Calculated results with some random noise added

[approximate HSE06] monoclinic HfO2 [P21/c], Ba at a site normally held by Hf as a nearest neighbour of W substituting for Hf (remark: the host may rearrange around Ba_Hf(0)): binding energy (positive if they attract) (between neutral defects) = 4.81 eV
[approximate HSE06] wurtzite AlN, S on N's site next to a vacancy of N: stabilization energy of the pair in S_N(+1) + v_N(-1) → S_N–v_N(0) = 1.37 eV
[approximate HSE06] wurtzite GaN, nearest-neighbour configuration of the Cd-on-Ga substitution and S on the N sublattice: binding energy (positive if they attract) (between neutral defects) = 3.25 eV
[approximate HSE06] Si-I, tin atom occupying a silicon site paired with a C_i interstitial: charge-neutral pair binding energy = 0.59 eV
[approximate HSE06] beta-Ga2O3 [C2/m], nearest-neighbour pair of a single S atom replacing O and Li at a site normally held by Ga (remark: Li_Ga–S_O(+4) has rearranged away from the named sites; S_O(+4) may not be converged; the host may rearrange around S_O(+4)): energy gain upon Li_Ga(0) + S_O(+4) → Li_Ga–S_O(+4) = 6.46 eV
[approximate HSE06] alpha-Al2O3, nearest-neighbour pair of one Ti atom in place of a host Al atom and a single Zn atom replacing Al: complex binding energy for total charge -2 = -0.45 eV
[approximate HSE06] α-quartz SiO2, one O atom in an interstitial position in the first coordination shell of interstitial H: binding energy in the neutral charge state = 3.78 eV